Estimated by a model fitted to DFT

cubic Sc3InN (110)/cubic AgCl (110) interface / ML-predicted r2SCAN+rVV10 (remark: this method failed a lab check: work of separation) / separation work 2.21 J/m^2
rhombohedral GaBO3 (10-11)/orthorhombic Ca2SnO4 (101) interface / ML-predicted r2SCAN+rVV10 / separation work 1.1 J/m^2
tetragonal Ta5Ge3 (110)/tetragonal Mo5Si3 (110) interface / ML-predicted r2SCAN+rVV10 / separation work 5.48 J/m^2
monoclinic Ti8Se3 (001)/cubic ZnSe (110) interface / ML-predicted r2SCAN+rVV10 (remark: this method failed a lab check: work of separation) / separation work 1.56 J/m^2
cubic Nb3Te (110)/cubic ZnSe2 (110) interface / ML-predicted r2SCAN+rVV10 (remark: this method failed a lab check: work of separation) / separation work 3.69 J/m^2
cubic PtIn2 (111)/hexagonal Ti5Si3 (0001) interface / ML-predicted r2SCAN+rVV10 / separation work 2.97 J/m^2
tetragonal RuO2 (100)/W (111) (Im-3m) interface / ML-predicted r2SCAN+rVV10 / separation work 4.29 J/m^2
cubic AuZn (110)/tetragonal CdSnAs2 (101) interface / ML-predicted r2SCAN+rVV10 (remark: this method failed a lab check: work of separation) / separation work 1.18 J/m^2
rhombohedral Ni3Se2 (01-12)/tetragonal NbP (001) interface / ML-predicted r2SCAN+rVV10 / separation work 2.77 J/m^2
cubic CuAu3 (110)/rhombohedral Ba3V2O8 (01-12) interface / ML-predicted r2SCAN+rVV10 (remark: this method failed a lab check: work of separation) / separation work 0.95 J/m^2
hexagonal Os (10-10)/tetragonal CoPt (101) interface / ML-predicted r2SCAN+rVV10 / separation work 4.41 J/m^2
tetragonal Ta4N5 (001)/cubic LiGa (100) interface / ML-predicted r2SCAN+rVV10 / separation work 1.8 J/m^2
Fm-3m Ag(111) on R-3m CuGaO2(11-20) / ML-predicted r2SCAN+rVV10 (remark: this method failed a lab check: work of separation) / separation work 1.24 J/m^2
cubic TiIr3 (111)/rhombohedral As (0001) interface / ML-predicted r2SCAN+rVV10 / separation work 2.38 J/m^2
P-6m2 WC(11-20) on Pm-3m Ti3AlN(111) / ML-predicted r2SCAN+rVV10 / separation work 6.02 J/m^2
orthorhombic SrHfO3 (001)/orthorhombic LaScO3 (001) interface / ML-predicted r2SCAN+rVV10 / separation work 3.21 J/m^2
BaO-terminated BaSnO3 (001)–Re (0001) interface / ML-predicted r2SCAN+rVV10 (remark: this method failed a lab check: a work of adhesion's change between two substrates) / ideal work of separation (W_sep) 0.93 J/m^2
Fm-3m Yb(100) on Immm RbO(011) / ML-predicted r2SCAN+rVV10 (remark: this method failed a lab check: work of separation) / separation work 0.37 J/m^2
hexagonal Na3As (10-10)/hexagonal Al5C3N (0001) interface / ML-predicted r2SCAN+rVV10 / separation work 0.45 J/m^2
cubic Ni (111)/monoclinic SnNb2O6 (100) interface / ML-predicted r2SCAN+rVV10 (remark: this method failed a lab check: work of separation) / separation work 1.11 J/m^2
trigonal Se (10-10)/tetragonal ZnGeAs2 (110) interface / ML-predicted r2SCAN+rVV10 / separation work 0.32 J/m^2
orthorhombic NiSi (011)/tetragonal Ta2Se (001) interface / ML-predicted r2SCAN+rVV10 / separation work 0.71 J/m^2
cubic NdHg (110)/hexagonal LaCu2 (10-11) interface / ML-predicted r2SCAN+rVV10 / separation work 1.93 J/m^2
tetragonal Ba2Nb5O9 (001)/tetragonal ZrO2 (001) interface / ML-predicted r2SCAN+rVV10 (remark: this method failed a lab check: work of separation) / separation work 1.37 J/m^2
tetragonal Ni2B (101)/tetragonal ZnSnAs2 (110) interface / ML-predicted r2SCAN+rVV10 (remark: this method failed a lab check: work of separation) / separation work 2.49 J/m^2
cubic TiC (100)/cubic BaMoO3 (100) interface / ML-predicted r2SCAN+rVV10 / separation work 1.93 J/m^2
W (100) (Im-3m)/tetragonal MgSb2O6 (001) interface / ML-predicted r2SCAN+rVV10 (remark: this method failed a lab check: work of separation) / separation work 5 J/m^2
cubic VIr3 (110)/cubic Na2Se (110) interface / ML-predicted r2SCAN+rVV10 (remark: this method failed a lab check: work of separation) / separation work 1.54 J/m^2
cubic NaBr (100)/cubic Li2O (111) interface / ML-predicted r2SCAN+rVV10 / separation work 0.25 J/m^2
tetragonal TaNi2 (112)/cubic Sr3BiN (110) interface / ML-predicted r2SCAN+rVV10 (remark: this method failed a lab check: work of separation) / separation work 2.88 J/m^2
tetragonal Nb5Se4 (100)/cubic CeO2 (111) interface / ML-predicted r2SCAN+rVV10 (remark: this method failed a lab check: work of separation) / separation work 0.81 J/m^2
P63/mmc Pt2B(0001) on Pnma CuSbS2(001) / ML-predicted r2SCAN+rVV10 (remark: this method failed a lab check: work of separation) / separation work 1.71 J/m^2